ML estimates for real and hypothetical materials (not calculations)

At the ML-r2SCAN meta-GGA level, rhombohedral C4 Hf1 Zr3 in R-3m shows an interband ε2 (2 eV) of 14.3.
According to ML-r2SCAN meta-GGA, orthorhombic N1 Rh1 Ru1 Ti1 in Pmmm has an interband ε2 (2 eV) of 31.1.
According to ML-r2SCAN meta-GGA, tetragonal Ge1 In15 Mg4 in P4/mmm has an interband ε2 (2 eV) of 14.1.
At the ML-r2SCAN meta-GGA level, monoclinic Au2 Ca1 In5 in C2/m shows an interband ε2 (2 eV) of 27.1.
According to ML-r2SCAN meta-GGA, tetragonal Si2 Te1 V5 in I4/mcm has an interband ε2 (2 eV) of 19.5.
According to ML-r2SCAN meta-GGA, Sc6Ir5Au in Immm has an interband ε2 (2 eV) of 10.0.
At the ML-r2SCAN meta-GGA level, orthorhombic Ga1 Rh1 Sr1 Ta1 in Amm2 shows an interband ε2 (2 eV) of 15.8.
At the ML-r2SCAN meta-GGA level, hexagonal Cu2 Rh1 Y6 in P-62m shows an interband ε2 (2 eV) of 14.9.
According to ML-r2SCAN meta-GGA, tetragonal Ga2 La1 Zn2 in P4/mbm has an interband ε2 (2 eV) of 27.8.
At the ML-r2SCAN meta-GGA level, orthorhombic Hf1 Ho7 Pt4 Zn24 in Pmmn shows an interband ε2 (2 eV) of 18.9.
At the ML-r2SCAN meta-GGA level, La4Si5Ge2 in C2/m shows an interband ε2 (2 eV) of 17.3.
At the ML-r2SCAN meta-GGA level, tetragonal Cu4 Mg3 in I4/mmm shows an interband ε2 (2 eV) of 14.2.
At the ML-r2SCAN meta-GGA level, tetragonal Al1 In3 Zn4 in P4/mmm shows an interband ε2 (2 eV) of 21.8.
According to ML-r2SCAN meta-GGA, trigonal Au2 Ca1 Mg1 Pd2 in P-3m1 has an interband ε2 (2 eV) of 11.1.
According to ML-r2SCAN meta-GGA, monoclinic Cl2 Gd3 in C2/c has an interband ε2 (2 eV) of 12.0.
At the ML-r2SCAN meta-GGA level, hexagonal Co5 Ir1 in P-62m shows an interband ε2 (2 eV) of 41.9.
According to ML-r2SCAN meta-GGA, Fe6AlIn in P-6m2 has an interband ε2 (2 eV) of 20.0.
At the ML-r2SCAN meta-GGA level, Co2TaGa in I4/mmm shows an interband ε2 (2 eV) of 22.6.
According to ML-r2SCAN meta-GGA, orthorhombic Li6 Ni1 Rh5 in Immm has an interband ε2 (2 eV) of 12.6.
At the ML-r2SCAN meta-GGA level, PtBiGe in P4/nmm shows an interband ε2 (2 eV) of 25.1.
According to ML-r2SCAN meta-GGA, hexagonal Ba5 Cu5 Ta1 in P-6m2 has an interband ε2 (2 eV) of 10.9.
According to ML-r2SCAN meta-GGA, Mg2Ga3 in Imma has an interband ε2 (2 eV) of 33.8.
According to ML-r2SCAN meta-GGA, NiPt2Zr3 in P4/mmm has an interband ε2 (2 eV) of 11.4.
According to ML-r2SCAN meta-GGA, orthorhombic Al3 Ga3 Ta5 Zr1 in Cmmm has an interband ε2 (2 eV) of 21.4.
According to ML-r2SCAN meta-GGA, cubic Mn1 Mo1 Nb1 Ru1 in F-43m has an interband ε2 (2 eV) of 37.9.
According to ML-r2SCAN meta-GGA, trigonal Cu1 In3 Y2 in P3m1 has an interband ε2 (2 eV) of 27.3.
At the ML-r2SCAN meta-GGA level, tetragonal Ag5 Al1 Zn4 in P4/mmm shows an interband ε2 (2 eV) of 14.3.
At the ML-r2SCAN meta-GGA level, tetragonal Ga2 Hf1 Ti1 in P4/mmm shows an interband ε2 (2 eV) of 16.2.
At the ML-r2SCAN meta-GGA level, CaNiSn4 in Cmcm shows an interband ε2 (2 eV) of 22.7.
According to ML-r2SCAN meta-GGA, orthorhombic Al1 Ni4 Zn1 in Pmc2₁ has an interband ε2 (2 eV) of 16.6.
At the ML-r2SCAN meta-GGA level, Sr2La5Mn2Ir in P-421c shows an interband ε2 (2 eV) of 15.7.
According to ML-r2SCAN meta-GGA, SrMg2Ga2 in I4/mmm has an interband ε2 (2 eV) of 18.4.